# A fitted model's guesses (not first-principles results)

* ScAg2 (001) surface in I4/mmm, no. 139: ML-r2SCAN+rVV10 electron work function 4.53 eV
* I-4 BPO4(100) on I4/mmm Ba2SnO4(001), fit 2: ML-r2SCAN+rVV10 with HSE06 band edges valence band discontinuity ΔEv (positive if higher in BPO4) -6.06 eV
* SrGe2Bi3Sb9S21 in P21/m: ML-r2SCAN+rVV10 (remark: without LO-TO splitting) maximum zone-center phonon frequency (no LO-TO splitting) 351 1/cm
* Ba5Ta4O15 in P-3m1, no. 164, O vacancy diffusion, ion charge: -2, path: the easiest: ML-r2SCAN on a learned potential's paths Em 1.29 eV